{"formula": "tetragonal GaNi₉Cr₂", "sg": "P4/mmm", "xc": "ML-r²SCAN", "lowest plasmon [eV]": 13}
{"formula": "orthorhombic Ir₇Er₄Ge₆", "sg": "Pmm2", "xc": "ML-r²SCAN", "lowest plasmon [eV]": 19}
{"formula": "triclinic Rh₂In₆Zn₉Y₃", "sg": "P-1", "xc": "ML-r²SCAN", "lowest plasmon [eV]": 13}
{"formula": "PrZr5N4", "sg": "C2/m", "xc": "ML-r²SCAN", "lowest plasmon [eV]": 15}
{"formula": "tetragonal Zr₂SiAs₃", "sg": "P-4m2", "xc": "ML-r²SCAN", "lowest plasmon [eV]": 19}
{"formula": "tetragonal TiSiMo₁₄", "sg": "P4/mmm", "xc": "ML-r²SCAN", "lowest plasmon [eV]": 15}
{"formula": "tetragonal Ag₄ZnSr₂Ge₃", "sg": "P-4m2", "xc": "ML-r²SCAN", "lowest plasmon [eV]": 12}
{"formula": "hexagonal Mn₃SrSi₂", "sg": "P6₃/mmc", "xc": "ML-r²SCAN", "lowest plasmon [eV]": 14}
{"formula": "BaZn2Fe3", "sg": "Cmcm", "xc": "ML-r²SCAN", "lowest plasmon [eV]": 11}
{"formula": "triclinic SnAg₃BaGe", "sg": "P-1", "xc": "ML-r²SCAN", "lowest plasmon [eV]": 10}
{"formula": "orthorhombic Zn₄PtCu₃", "sg": "Cmc2₁", "xc": "ML-r²SCAN", "lowest plasmon [eV]": 13}
{"formula": "monoclinic BiFe₆Sb₃Te₂", "sg": "C2/m", "xc": "ML-r²SCAN+rVV10", "lowest plasmon [eV]": 18}
{"formula": "WNi4Pt", "sg": "F-43m", "xc": "ML-r²SCAN", "lowest plasmon [eV]": 15}
{"formula": "monoclinic AlRa₄TeSe₂", "sg": "P2/m", "xc": "ML-r²SCAN+rVV10", "lowest plasmon [eV]": 8}
{"formula": "tetragonal Ga₂PdMg₂", "sg": "I4₁/amd", "xc": "ML-r²SCAN", "lowest plasmon [eV]": 13}
{"formula": "monoclinic Bi₃La₄Ba₂SbAs₃", "sg": "P2/m", "xc": "ML-r²SCAN+rVV10", "lowest plasmon [eV]": 12}
{"formula": "hexagonal Co₆ScGe₄", "sg": "P-6m2", "xc": "ML-r²SCAN", "lowest plasmon [eV]": 19}
{"formula": "orthorhombic Sc₃Ca₂Ge₄", "sg": "Pnma", "xc": "ML-r²SCAN", "lowest plasmon [eV]": 15}
{"formula": "rhombohedral SnAlMg₄Mn₂", "sg": "R-3m", "xc": "ML-r²SCAN", "lowest plasmon [eV]": 13}
{"formula": "BaMoPtGe2", "sg": "P4/nmm", "xc": "ML-r²SCAN", "lowest plasmon [eV]": 13}
{"formula": "orthorhombic IrHoSi", "sg": "Pnma", "xc": "ML-r²SCAN", "lowest plasmon [eV]": 18}
{"formula": "trigonal NiCoAs₂", "sg": "P-3m1", "xc": "ML-r²SCAN", "lowest plasmon [eV]": 21}
{"formula": "orthorhombic Zn₃AgY₂", "sg": "Fmmm", "xc": "ML-r²SCAN", "lowest plasmon [eV]": 12}
{"formula": "orthorhombic SnPt₆Bi₅", "sg": "Cmmm", "xc": "ML-r²SCAN", "lowest plasmon [eV]": 13}
{"formula": "Ca2GaGeAs", "sg": "P21/m", "xc": "ML-r²SCAN+rVV10", "lowest plasmon [eV]": 13}
{"formula": "tetragonal Al₄CuIr₅", "sg": "P4/mmm", "xc": "ML-r²SCAN", "lowest plasmon [eV]": 22}
{"formula": "tetragonal La₄GeSb₂", "sg": "I-42d", "xc": "ML-r²SCAN+rVV10", "lowest plasmon [eV]": 12}
{"formula": "tetragonal Ga₄AgPd₃Ba₂", "sg": "P-4m2", "xc": "ML-r²SCAN", "lowest plasmon [eV]": 11}
{"formula": "tetragonal GaNiIr₂", "sg": "I4/mmm", "xc": "ML-r²SCAN", "lowest plasmon [eV]": 21}
{"formula": "tetragonal Cu₂Sc₂As", "sg": "P4/mbm", "xc": "ML-r²SCAN", "lowest plasmon [eV]": 15}
{"formula": "tetragonal Au₂La₄N", "sg": "I4/mmm", "xc": "ML-r²SCAN", "lowest plasmon [eV]": 11}
{"formula": "cubic Mg₂Ca₆CN", "sg": "Fm-3m", "xc": "ML-r²SCAN", "lowest plasmon [eV]": 7}